Formula & Space group & System & Theory & Remark & Result \\
\hline
MgSnAsP & Cc & - & ML-r2SCAN+rVV10 and r2SCAN & - & polaron mass for holes 0.33 m_e \\
Sc$_{2}$NiIn & Fm-3m, No. 225 & - & ML-DFT-r2SCAN & - & CIELAB lightness L* 70 \\
CrPtAl & Imm2 & - & ML-DFT-r2SCAN & - & C12 119 GPa \\
Li$_{2}$CN$_{2}$ & I4/mmm, No. 139 & Er-for-Li substitution & ML-r2SCAN with HSE06 band edges & further charges may be stable; 4f levels left out & E$_{CBM}$ - E(-/0) 0.3 eV \\
LaCl$_{3}$ & P6$_{3}$/m, No. 176 & - & ML-r2SCAN+rVV10 & - & bandgap pressure coefficient α$_{P}$ 48 meV/GPa \\
LaGe$_{3}$N$_{3}$ & P-1, No. 2 & - & ML-DFT-r2SCAN & - & ρ$_{calc}$ 5.8 g/cc \\
CuBaP$_{2}$O$_{7}$ & C2, No. 5 & - & ML-DFT-r2SCAN & - & separation of the two highest valence bands in the VBM spin channel 0.35 eV \\
Sr2VO4 & P21/c & - & ML-r2SCAN+U & - & max. phonon frequency 829 cm^-1 \\
AgMgLiO$_{4}$ & Imma, No. 74 & - & ML-r2SCAN + SOC & - & r²SCAN energy gap with spin-orbit interaction 1.1 eV \\
Zr3Pd4Si4 & Immm & neutral Zr vacancy & ML-DFT-r2SCAN & - & vacancy-induced Δμ$_{tot}$ 0.00 μ_B \\
Sc3Cu & Pnma & (010) surface & ML-DFT-r2SCAN & - & isotropic part of the surface stress tensor (positive for tension) 0.8 N/m \\
TiPd$_{3}$Au$_{4}$ & Pmmm, No. 47 & - & ML-DFT-r2SCAN & - & Young's modulus 135 GPa \\
HfV$_{3}$Pd$_{2}$ & Cmmm, No. 65 & - & ML-DFT-r2SCAN & - & interband contribution to ε$_{2}$ at 1 eV 43 \\
Zn2TiO4 & P4122 & - & ML-r2SCAN shifted to the HSE06 gap & - & threshold energy for direct absorption of 1 per micrometer 4.4 eV \\
SrTiNiAs$_{2}$ & I-4m2, No. 119 & - & ML-r2SCAN+rVV10 & - & electronic density of states at the Fermi level N(E$_{F}$) 0.13 per eV per atom \\
Zn$_{6}$Ge$_{19}$N$_{26}$ & P2$_{1}$/c, No. 14 & - & ML-DFT-r2SCAN & - & bandgap calculated with spin–orbit coupling (SOC) 0.9 eV \\
Zr$_{6}$MoRu$_{5}$ & Cmmm, No. 65 & - & ML-DFT-r2SCAN & - & A$_{U}$ 0.3 \\
V$_{2}$Ag$_{3}$Al$_{3}$ & Pm, No. 6 & - & ML-DFT-r2SCAN & - & bandgap calculated with spin–orbit coupling (SOC) 0.0 eV \\
ScIr$_{12}$ & Fm-3m, No. 225 & neutral Ir vacancy, Ir-rich chemical potentials & ML-DFT-r2SCAN & - & ΔE$_{f}$ without atomic relaxation 1.8 eV \\
Pt$_{2}$SGa$_{8}$ & P4/mmm, No. 123 & - & ML-DFT-r2SCAN & - & resistivity–mean free path product (ρλ) 14 ×10⁻¹⁶ Ω m² \\
FrKGeTe$_{2}$S & P-1, No. 2 & - & ML-r2SCAN+rVV10 & - & heat of formation with spin-orbit effects included -0.9 eV per atom \\
HgSe$_{2}$O$_{6}$F$_{2}$ & P-3, No. 147 & - & ML-r2SCAN+rVV10 shifted to the HSE06 gap & - & theoretical maximum power conversion efficiency of a 0.5 μm thick solar cell from direct absorption 0 % \\
NiAgGa & C2/m & - & ML-DFT-r2SCAN & - & interband contribution to ε$_{2}$ at 1.25 eV 20 \\
YRh2Pt5Al4 & I4/mmm & - & ML-DFT-r2SCAN & - & lowest plasmon energy 18 eV \\